Approximate values: calculated results with some random noise added.

For a system consisting of Al_i diffusion in zircon-type hafnium silicate (charge state +3), the approximate DFT-r2SCAN upper-bound migration barrier for 3D percolation is 2.08 eV.
System: C on Ga's site next to C on Ga's site in wurtzite GaN (P63mc); functional: approximate DFT-HSE06; binding energy of the complex for neutral pair from neutral constituents (positive if bound): 2.37 eV.
Using approximate DFT-r2SCAN, we find that the most negative segregation energy for the Mn impurity in Pt at T = 700 K is -0.2 eV.
Note that the approximate r2SCAN+rVV10 with HSE06 band edges E_c − E_F at the interface for a film of Ir(110) [Fm-3m] on Ga2AsP(100) [P-4m2] [zincblende (110)] (remark: this method failed a lab check: a barrier's change between two metals on one substrate) is 0.7 eV.
If approximate DFT-HSE06 is used for Pt_i diffusion in zinc blende boron nitride (charge state 0), the resulting energy barrier for three-dimensional migration is about 3.59 eV.
